A fitted model's guesses for real and hypothetical materials (not simulated directly):

ML-r2SCAN+rVV10 run on CuSb6O16Cr2 (space group P-1), (01-1) surface, from the bulk band edges finished: E_vac − E_VBM = 5.74 eV
ML-r²SCAN run on NiNZn (space group P-62m) finished: estimated band gap = 0.00 eV
ML-GW (G0W0@HSE06) run on FeLiGe (space group F-43m) finished: estimated band gap = 0.41 eV
ML-r²SCAN run on Ni2Si3O8 (space group C2/m), neutral O vacancy, O-rich finished: energy of formation = 5.64 eV
ML-r2SCAN+rVV10 run on amorphous Si0.52Ge0.33Te0.15 (remark: a learned potential made the glass) finished: density (d) = 4.19 g cm⁻³
ML-r2SCAN+rVV10 run on Rb2AgNbS4 (space group Fddd) finished: hole effective mass mp* = 1.93 m₀
ML-r²SCAN run on delta-aluminium oxyhydroxide (space group Pmn21) (remark: without LO-TO splitting) finished: highest optical phonon frequency at Γ = 2813 cm^-1
ML-r²SCAN run on MnNbTe2 (space group P21/m) finished: shear elastic modulus = 24.1 GPa